Surrogate-model predictions

surrogate r2SCAN+rVV10 gives Hf<sub>2</sub>Si(101) with a NbC(100) overlayer a work of separation of 3.17 J/m2.
surrogate r2SCAN+rVV10 gives HfPdSn(100) with a GaSb(100) overlayer a work of separation of 2.57 J/m2.
surrogate r2SCAN+rVV10 gives Ni<sub>2</sub>B(101) with a Ti<sub>3</sub>AlN(110) overlayer a work of separation of 4.55 J/m2.
surrogate r2SCAN+rVV10 gives BaMg<sub>2</sub>P<sub>2</sub>(0001) with a SnSe<sub>2</sub>(0001) overlayer a work of separation of 0.5 J/m2.
surrogate r2SCAN+rVV10 predicts that CuBS<sub>2</sub>(101) with a Ni(100) overlayer (remark: this method failed a lab check: work of separation) has a work of separation of 2.66 J/m2.
surrogate r2SCAN+rVV10 gives BaMg<sub>2</sub>Sb<sub>2</sub>(0001) with a Na(100) overlayer (remark: this method failed a lab check: work of separation) a work of separation of 0.54 J/m2.
surrogate r2SCAN+rVV10 gives Nb<sub>3</sub>Pt(110) with a VNi<sub>3</sub>(112) overlayer a work of separation of 4.56 J/m2.
surrogate r2SCAN+rVV10 predicts that LaGaO<sub>3</sub>(100) with a Hf<sub>3</sub>AlN(010) overlayer (remark: this method failed a lab check: work of separation) has a work of separation of 3.02 J/m2.
surrogate r2SCAN+rVV10 predicts that TaP(101) with an Ag(110) overlayer has a work of separation of 1.98 J/m2.
surrogate r2SCAN+rVV10 predicts that R3m NiS(02-21) on Fm-3m Ba2MgWO6(110) (remark: this method failed a lab check: work of separation) has a work of separation of 0.67 J/m2.
surrogate r2SCAN+rVV10 gives InAs(110) with an YAlO<sub>3</sub>(100) overlayer a work of separation of 0.61 J/m2.
surrogate r2SCAN+rVV10 predicts that ZrTe(10-10) with a Ti<sub>3</sub>Se<sub>4</sub>(10-10) overlayer has a work of separation of 0.89 J/m2.
surrogate r2SCAN+rVV10 gives Te(10-10) with a CaTi<sub>2</sub>O<sub>4</sub>(021) overlayer (remark: this method failed a lab check: work of separation) a work of separation of 2.11 J/m2.
surrogate r2SCAN+rVV10 gives ThP(100) with a Na(110) overlayer a work of separation of 0.64 J/m2.
surrogate r2SCAN+rVV10 predicts that LaInO<sub>3</sub>(001) with an A15 W(110) overlayer (remark: this method failed a lab check: work of separation) has a work of separation of 2.76 J/m2.
surrogate r2SCAN+rVV10 gives Bi<sub>2</sub>OS<sub>2</sub>(001) with a Ni<sub>3</sub>P(100) overlayer (remark: this method failed a lab check: work of separation) a work of separation of 1.41 J/m2.
surrogate r2SCAN+rVV10 gives Ir(110) with a MnPt(101) overlayer a work of separation of 4.5 J/m2.
surrogate r2SCAN+rVV10 predicts that LaYO<sub>3</sub>(100) with a monoclinic Al<sub>2</sub>O<sub>3</sub>(100) overlayer has a work of separation of 1.27 J/m2.
surrogate r2SCAN+rVV10 gives Mo<sub>3</sub>Al<sub>2</sub>C(100) with a Ta<sub>3</sub>Al<sub>2</sub>C(110) overlayer a work of separation of 4.76 J/m2.
surrogate r2SCAN+rVV10 predicts that Co<sub>2</sub>MnSi(211) with a Pd<sub>3</sub>Sn(100) overlayer has a work of separation of 3.82 J/m2.
surrogate r2SCAN+rVV10 predicts that GaSb(100) with a Zr(10-10) overlayer (remark: this method failed a lab check: work of separation) has a work of separation of 3.04 J/m2.
surrogate r2SCAN+rVV10 gives Fm-3m Ac(111) on Cmcm TiSi2(021) a work of separation of 2.56 J/m2.
surrogate r2SCAN+rVV10 gives Pm-3m MgAu(110) on R-3c Al2O3(01-12) (remark: this method failed a lab check: work of separation) a work of separation of 1.52 J/m2.
surrogate r2SCAN+rVV10 gives Hf<sub>3</sub>Te<sub>2</sub>(001) with a HoTl(110) overlayer a work of separation of 0.92 J/m2.
surrogate r2SCAN+rVV10 predicts that Tm<sub>2</sub>O<sub>2</sub>S(01-11) with a Sn(110) overlayer (remark: this method failed a lab check: work of separation) has a work of separation of 0.8 J/m2.
surrogate r2SCAN+rVV10 predicts that Nb<sub>3</sub>Sn(111) with a Mg(0001) overlayer has a work of separation of 2 J/m2.
surrogate r2SCAN+rVV10 predicts that Pmmn Cu3Ge(001) on Cmcm TlI(001) (remark: this method failed a lab check: work of separation) has a work of separation of 0.78 J/m2.
surrogate r2SCAN+rVV10 predicts that Fm-3m Ag(111) on R-3c Ti2O3(0001) has a work of separation of 1.73 J/m2.
surrogate r2SCAN+rVV10 gives Cu<sub>3</sub>TaTe<sub>4</sub>(100) with a Rh<sub>2</sub>S<sub>3</sub>(100) overlayer a work of separation of 0.92 J/m2.
surrogate r2SCAN+rVV10 predicts that Bi<sub>2</sub>S<sub>3</sub>(100) with a TiAl<sub>3</sub>(001) overlayer (remark: this method failed a lab check: work of separation) has a work of separation of 1.85 J/m2.
surrogate r2SCAN+rVV10 predicts that Pnnm PtGe2(110) on P4/nmm Bi2OS2(001) (remark: this method failed a lab check: work of separation) has a work of separation of 0.42 J/m2.
surrogate r2SCAN+rVV10 predicts that TaVO<sub>5</sub>(100) with a Pd<sub>4</sub>S(100) overlayer (remark: this method failed a lab check: work of separation) has a work of separation of 0.71 J/m2.